These calculated values have been blurred a little, so none is exact

[approximate HSE06] 4H-SiC (P63mc), Ti on Si's site next to interstitial C: binding energy (attraction positive) for Ti_Si(0) + C_i(0) → Ti_Si–C_i(0) = 1.9 eV
[approximate HSE06] HfO2 (Pca21), single C atom replacing O directly beside Ti substituting for Hf: stabilization energy of the pair in C_O(-2) + Ti_Hf(0) → C_O–Ti_Hf(-2) = 0.52 eV